Output of a DFT surrogate (not simulated directly):

| Compound | Space group | System | Theory | Remark | Result |
|---|---|---|---|---|---|
| La6RhAg2C | P21/c | (111) surface | ML-PBEsol | - | WF 2.78 eV |
| orthorhombic La3TaO7 | #62 | migration of the Ta vacancy, ion charge: 2, path: the easiest | ML-r²SCAN on a learned potential's paths | - | E_m 2.83 eV |
| monoclinic indium(II) selenide | #12 | H at an interstitial site (H(i)), growth conditions most conducive to defect formation | ML-r²SCAN+rVV10 with HSE06 band edges | further charges may be stable | defect formation energy E^f for a mid-gap Fermi level 1.51 eV |
| monoclinic RaGa2B2Pb2O11 | #9 | - | ML-r2SCAN | - | high-frequency dielectric constant 4.37 |